Machine-learning estimates, not calculations

KLuS2(0001) (R-3m) with a Gd2BiO2(101) (I4/mmm) overlayer was studied in ML-predicted r2SCAN+rVV10 (remark: this method failed a lab check: work of separation), where its interfacial work of separation equals 0.9 J m⁻². Within ML-predicted r2SCAN+rVV10, C(100) (Fd-3m) with a Ni(111) (Fm-3m) overlayer (remark: this method failed a lab check: work of separation) is found to have an interfacial work of separation of 3.97 J m⁻². Zr2Si(101) (I4/mcm) with an YSi(010) (Cmcm) overlayer was studied in ML-predicted r2SCAN+rVV10, where its interfacial work of separation equals 1.93 J m⁻². Within ML-predicted r2SCAN+rVV10, BiOI(001) (P4/nmm) with a Mg(10-10) (P6_3/mmc) overlayer (remark: this method failed a lab check: work of separation) is found to have an interfacial work of separation of 0.32 J m⁻². Within ML-predicted r2SCAN+rVV10, P63/mmc GaS(0001) on Fd-3m C(110) is found to have an interfacial work of separation of 0.32 J m⁻². TiSi2(001) (Cmcm) with an In(101) (I4/mmm) overlayer was studied in ML-predicted r2SCAN+rVV10, where its interfacial work of separation equals 1.39 J m⁻². AuSn(10-10) (P6_3/mmc) with a CrB4(100) (Pnnm) overlayer was studied in ML-predicted r2SCAN+rVV10, where its interfacial work of separation equals 2.82 J m⁻². an Ag(001)/Zr-ended ZrB2(0001) (aluminium diboride structure) stack was studied in ML-predicted r2SCAN+rVV10 (remark: this method has passed no lab check, and failed one on pairs that react), where its interfacial work of separation equals 3.29 J m⁻². Within ML-predicted r2SCAN+rVV10, RbO(011) (Immm) with a TbMg(111) (Pm-3m) overlayer (remark: this method failed a lab check: work of separation) is found to have an interfacial work of separation of 0.74 J m⁻². Within ML-predicted r2SCAN+rVV10, ZrSi(001) (Cmcm) with a Ti5Si3(0001) (P6_3/mcm) overlayer is found to have an interfacial work of separation of 2.87 J m⁻². Within ML-predicted r2SCAN+rVV10, AgGaSe2(103) (I-42d) with a TiB2(0001) (P6/mmm) overlayer (remark: this method failed a lab check: work of separation) is found to have an interfacial work of separation of 3.33 J m⁻². Within ML-predicted r2SCAN+rVV10, Cmcm CaTi2O4(021) on Pm-3m CoGa(110) is found to have an interfacial work of separation of 2.76 J m⁻². Within ML-predicted r2SCAN+rVV10, PdCu3(100) (Pm-3m) with a Nb3Au(100) (Pm-3n) overlayer is found to have an interfacial work of separation of 4.05 J m⁻². Pm-3n Nb3Pt(111) on P63mc ZnO(10-10) was studied in ML-predicted r2SCAN+rVV10 (remark: this method failed a lab check: work of separation), where its interfacial work of separation equals 2.59 J m⁻². P4/nmm ThOS(001) on Pbcn Rh2S3(010) was studied in ML-predicted r2SCAN+rVV10, where its interfacial work of separation equals 0.59 J m⁻². YOF(01-12) (R-3m) with a PdCoO2(0001) (R-3m) overlayer was studied in ML-predicted r2SCAN+rVV10 (remark: this method failed a lab check: work of separation), where its interfacial work of separation equals 1.56 J m⁻². Ge(111) (Fd-3m) with a LiPb(10-11) (R-3m) overlayer was studied in ML-predicted r2SCAN+rVV10 (remark: this method failed a lab check: work of separation), where its interfacial work of separation equals 1.5 J m⁻². Hf3Si2(110) (P4/mbm) with a MgCu2(100) (Fd-3m) overlayer was studied in ML-predicted r2SCAN+rVV10, where its interfacial work of separation equals 3.35 J m⁻². GdScO3(001) (Pnma) with a NiAl(110) (Pm-3m) overlayer was studied in ML-predicted r2SCAN+rVV10 (remark: this method failed a lab check: work of separation), where its interfacial work of separation equals 1.71 J m⁻². P(010) (Cmce) with a Pd2Ge(10-10) (P-62m) overlayer was studied in ML-predicted r2SCAN+rVV10 (remark: this method failed a lab check: work of separation), where its interfacial work of separation equals 1.33 J m⁻². Within ML-predicted r2SCAN+rVV10, RbDyO2(0001) (R-3m) with a PdGe(011) (Pnma) overlayer (remark: this method failed a lab check: work of separation) is found to have an interfacial work of separation of 0.52 J m⁻². Within ML-predicted r2SCAN+rVV10, LaCuO2(01-12) (R-3m) with an InP(110) (F-43m) overlayer is found to have an interfacial work of separation of 0.61 J m⁻². Within ML-predicted r2SCAN+rVV10, ZnAl2O4(110) (Fd-3m) with a Co2MnAl(110) (Fm-3m) overlayer (remark: this method failed a lab check: work of separation) is found to have an interfacial work of separation of 1.7 J m⁻². Sr(0001) (P6_3/mmc) with a Mo(100) (Im-3m) overlayer was studied in ML-predicted r2SCAN+rVV10, where its interfacial work of separation equals 1.72 J m⁻².